Learned estimates of DFT results for known or invented materials (not first-principles results):

Crystal & Space group & Case & Functional & Remark & Result \\
\hline
MgBe3S4 & R3m & Be_i center, defect formation energy minimized over growth conditions & ML-r²SCAN with HSE06 band edges & further charges may be stable & E_form (E_F at midgap) 1.47 eV \\
In3AlSb4 & P-43m & S_Sb center, defect formation energy minimized over growth conditions & ML-r²SCAN+rVV10 with HSE06 band edges & further charges may be stable & E_form (E_F at midgap) 1.53 eV \\
Li4Ca2MgSi2N6 & C2/m & Cu_Si center, defect formation energy minimized over growth conditions & ML-r²SCAN with HSE06 band edges & further charges may be stable & E_form (E_F at midgap) 2.59 eV \\
CsKSb & R3m & K_Cs center, defect formation energy minimized over growth conditions & ML-r²SCAN with HSE06 band edges & further charges may be stable & E_form (E_F at midgap) 0.00 eV \\
YIn4BiTe4S4 & Pnma & Fe_Te center, defect formation energy minimized over growth conditions & ML-r²SCAN+rVV10 with HSE06 band edges & further charges may be stable & E_form (E_F at midgap) 1.86 eV \\
sodium silicide & C2/c & As_Si center, defect formation energy minimized over growth conditions & ML-r²SCAN with HSE06 band edges & further charges may be stable & E_form (E_F at midgap) 1.16 eV \\
Li2ZrWO6 & R3 & Nb_W center & an ML model of the study of a defect (r²SCAN, against HSE06's band edges) & further charges may be stable & defect formation energy at mid-gap under the most favorable growth conditions 0.81 eV \\
germanium diselenide & P42/nmc & As_Se center, defect formation energy minimized over growth conditions & ML-r²SCAN+rVV10 with HSE06 band edges & further charges may be stable & E_form (E_F at midgap) 0.81 eV \\
MgCuP & Pnma & Li_Mg center, defect formation energy minimized over growth conditions & ML-r²SCAN with HSE06 band edges & further charges may be stable & E_form (E_F at midgap) -0.17 eV \\
CdAl2Te2S2 & R-3m & Mg_Al center & an ML model of the study of a defect (r²SCAN+rVV10, against HSE06's band edges, with one trapped carrier's self-interaction removed) & further charges may be stable & defect formation energy at mid-gap under the most favorable growth conditions 0.83 eV \\
CaNb2O4 & Pbcm & V_Ca center, defect formation energy minimized over growth conditions & ML-r²SCAN with HSE06 band edges & further charges may be stable & E_form (E_F at midgap) -0.34 eV \\
cadmium sulfide & F-43m & Na_i center & an ML model of the study of a defect (r²SCAN, against HSE06's band edges) & further charges may be stable & defect formation energy at mid-gap under the most favorable growth conditions -0.05 eV \\